Formula, Functional, Free energy of grain boundary segregation [eV]
La-doped Al at 550 K, ML-DFT (r2SCAN), -1.81
Sn-doped Al at 550 K, ML-DFT (r2SCAN), -0.67
F in hcp Co at 600 K, ML-DFT (r2SCAN), -1.13
C in an hcp Co matrix (T = 650 K), ML-DFT (r2SCAN), -0.55
Hf-doped Ag at 400 K, ML-DFT (r2SCAN), -0.13
Ru-doped Ta at 500 K, ML-DFT (r2SCAN), -0.45
Ga-doped Ag at 600 K, ML-DFT (r2SCAN), -0.19
La-doped Ru at 600 K, ML-DFT (r2SCAN), -1.61